Estimates for ideal, clean interfaces

Task: estimate the ML-predicted r2SCAN+rVV10 result for La (0001) [P6<sub>3</sub>/mmc] on top of WC (11-20) [P-6m2].
Answer: work of separation 3.34 J/m²

Q: What does ML-predicted r2SCAN+rVV10 give for CoSi (100) [P2<sub>1</sub>3] on top of LiPb (10-11) [R-3m]?
A: The work of separation is 1.74 J/m².

Task: estimate the ML-predicted r2SCAN+rVV10 result for Pm-3m LaZn(111) on 4H SiC(0001)A (remark: this method failed a lab check: work of separation).
Answer: work of separation 3.66 J/m²

Task: estimate the ML-predicted r2SCAN+rVV10 result for Pm-3n Nb3Te(100) on Pnna GeAsSe(001) (remark: this method failed a lab check: work of separation).
Answer: work of separation 2.35 J/m²

Task: estimate the ML-predicted r2SCAN+rVV10 result for Cmcm TiSi2(001) on I4/mmm Bi2O2Se(112) (remark: this method failed a lab check: work of separation).
Answer: work of separation 1.09 J/m²

Q: What does ML-predicted r2SCAN+rVV10 give for MgAu (110) [Pm-3m] on top of Cu<sub>3</sub>NbSe<sub>4</sub> (110) [P-43m] (remark: this method failed a lab check: work of separation)?
A: The work of separation is 0.94 J/m².

Task: estimate the ML-predicted r2SCAN+rVV10 result for I4/mmm ZrAl3(001) on P43212 Cu2S(101) (remark: this method failed a lab check: work of separation).
Answer: work of separation 1.79 J/m²

Q: What does ML-predicted r2SCAN+rVV10 give for RhSi (100) [P2<sub>1</sub>3] on top of ZrSiO<sub>4</sub> (110) [I4<sub>1</sub>/amd] (remark: this method failed a lab check: work of separation)?
A: The work of separation is 0.71 J/m².

Task: estimate the ML-predicted r2SCAN+rVV10 result for GaS (0001) [P6<sub>3</sub>/mmc] on top of Ge (111) [Fd-3m].
Answer: work of separation 0.34 J/m²

Q: What does ML-predicted r2SCAN+rVV10 give for SrS (100) [Fm-3m] on top of AgTaF<sub>6</sub> (001) [P4<sub>2</sub>/mcm]?
A: The work of separation is 0.91 J/m².

Q: What does ML-predicted r2SCAN+rVV10 give for BaTe<sub>2</sub> (101) [I4/mcm] on top of Ba<sub>2</sub>PbO<sub>4</sub> (110) [I4/mmm]?
A: The work of separation is 0.71 J/m².

Task: estimate the ML-predicted r2SCAN+rVV10 result for Hf<sub>5</sub>Te<sub>4</sub> (110) [I4/m] on top of Ni<sub>2</sub>In<sub>3</sub> (0001) [P-3m1].
Answer: work of separation 1.11 J/m²

Task: estimate the ML-predicted r2SCAN+rVV10 result for Ag (111) [Fm-3m] on top of Fe<sub>2</sub>B (101) [I4/mcm].
Answer: work of separation 2.36 J/m²

Task: estimate the ML-predicted r2SCAN+rVV10 result for Mo<sub>3</sub>Ga (110) [Pm-3n] on top of AlAsO<sub>4</sub> (01-12) [P3<sub>1</sub>21] (remark: this method failed a lab check: work of separation).
Answer: work of separation 2.64 J/m²

Q: What does ML-predicted r2SCAN+rVV10 give for GeTe (100) [Fm-3m] on top of BiInO<sub>3</sub> (110) [Pna2<sub>1</sub>]?
A: The work of separation is 0.62 J/m².

Q: What does ML-predicted r2SCAN+rVV10 give for WC (10-10) [P-6m2] on top of Ba<sub>2</sub>PCl (10-14) [R-3m] (remark: this method failed a lab check: work of separation)?
A: The work of separation is 1.54 J/m².